## orthorhombic Sr$_{4}$Ca$_{2}$Nb$_{6}$Ni$_{3}$O$_{24}$ [I222], 300 K
ML-r2SCAN+U results
median heat-carrier speed: 3.2 km/s

## orthorhombic SbAs$_{3}$O$_{16}$F$_{4}$ [Cmce], 300 K
ML-DFT (r2SCAN) results
median heat-carrier speed: 2.8 km/s

## orthorhombic LiGaO$_{3}$ [Pcca], 300 K
ML-DFT (r2SCAN) results
median heat-carrier speed: 3.3 km/s

## tetragonal Ag$_{6}$Co$_{2}$SnS$_{8}$ [P$\bar{4}$m2], 300 K
ML-DFT (r2SCAN) results
median heat-carrier speed: 1.5 km/s

## SrZn8S16 [P-3m1], at 300 K
ML-r2SCAN+rVV10 results
median heat-carrier speed: 2.3 km/s

## Sr2CaSbAs [Cmc21], at 300 K
ML-r2SCAN+rVV10 results
median heat-carrier speed: 2.0 km/s

## orthorhombic Mg$_{3}$PON$_{3}$ [Pmn2$_{1}$], 300 K
ML-DFT (r2SCAN) results
median heat-carrier speed: 5.0 km/s

## CsNa5Lu10O18 [C2/m], at 300 K
ML-DFT (r2SCAN) results
median heat-carrier speed: 2.3 km/s

## Mg4B6O12S [I-43m], at 300 K
ML-DFT (r2SCAN) results
median heat-carrier speed: 4.8 km/s

## orthorhombic NaTl$_{2}$TeHF [Cmcm], 300 K
ML-r2SCAN+rVV10 results
median heat-carrier speed: 1.2 km/s

## orthorhombic Ca$_{2}$ZnS$_{3}$ [Cmc2$_{1}$], 300 K
ML-DFT (r2SCAN) results
median heat-carrier speed: 2.6 km/s

## orthorhombic Gd$_{3}$MoO$_{7}$ [Pnma], 300 K
ML-r2SCAN+U results
median heat-carrier speed: 2.6 km/s

## monoclinic LiCu$_{2}$P$_{3}$O$_{10}$ [P2$_{1}$/m], 300 K
ML-r2SCAN+U results
median heat-carrier speed: 2.9 km/s

## monoclinic Ta$_{2}$Mn$_{3}$W$_{2}$O$_{14}$ [P2$_{1}$/c], 300 K
ML-DFT (r2SCAN) results
median heat-carrier speed: 2.6 km/s

## orthorhombic PbGeSe$_{2}$ [Pmc2$_{1}$], 300 K
ML-r2SCAN+rVV10 results
median heat-carrier speed: 1.4 km/s

## orthorhombic RaGd$_{2}$O$_{4}$ [Pnma], 300 K
ML-DFT (r2SCAN) results
median heat-carrier speed: 2.2 km/s

## monoclinic Mn$_{2}$FeO$_{3}$ [C2/m], 300 K
ML-r2SCAN+U results
median heat-carrier speed: 3.4 km/s

## Ca4ZrP4 [P-43n], at 300 K
ML-r2SCAN+rVV10 results
median heat-carrier speed: 2.9 km/s

## monoclinic LiHfTeO$_{6}$ [C2/c], 300 K
ML-DFT (r2SCAN) results
median heat-carrier speed: 2.5 km/s

## monoclinic MgTa$_{2}$O$_{5}$ [C2/m], 300 K
ML-DFT (r2SCAN) results
median heat-carrier speed: 2.8 km/s

## tetragonal MgBeGe$_{2}$P$_{4}$ [I$\bar{4}$], 300 K
ML-DFT (r2SCAN) results
median heat-carrier speed: 3.4 km/s

## monoclinic Na$_{4}$P$_{2}$S$_{6}$ [C2/m], 300 K
ML-DFT (r2SCAN) results
median heat-carrier speed: 2.5 km/s

## rhombohedral Ba$_{3}$Ga(AlO$_{3}$)$_{3}$ [R$\bar{3}$], 300 K
ML-DFT (r2SCAN) results
median heat-carrier speed: 2.9 km/s

## rhombohedral KGdS$_{2}$ [R$\bar{3}$m], 300 K
ML-r2SCAN+rVV10 results
median heat-carrier speed: 2.2 km/s

## orthorhombic Ag$_{2}$CdSiSe$_{2}$S$_{2}$ [Fmm2], 300 K
ML-DFT (r2SCAN) results
median heat-carrier speed: 1.4 km/s

## triclinic Mn$_{2}$VWO$_{6}$ [P1], 300 K
ML-r2SCAN+U results
median heat-carrier speed: 3.1 km/s

## orthorhombic Tb$_{2}$Zr$_{2}$InCoS$_{8}$ [Aea2], 300 K
ML-DFT (r2SCAN) results
median heat-carrier speed: 1.9 km/s

## triclinic SrNiP$_{2}$O$_{7}$ [P$\bar{1}$], 300 K
ML-DFT (r2SCAN) results
median heat-carrier speed: 2.9 km/s

## monoclinic SrCaPt$_{3}$O$_{8}$ [C2/m], 300 K
ML-DFT (r2SCAN) results
median heat-carrier speed: 2.7 km/s

## orthorhombic SrUO$_{4}$ [Pbcm], 300 K
ML-DFT (r2SCAN) results
median heat-carrier speed: 2.2 km/s

## Sr2SeS [P42/mmc], at 300 K
ML-r2SCAN+rVV10 results
median heat-carrier speed: 2.3 km/s

## monoclinic CuCr(AsO$_{4}$)$_{2}$ [P2$_{1}$/m], 300 K
ML-r2SCAN+U results
median heat-carrier speed: 3.1 km/s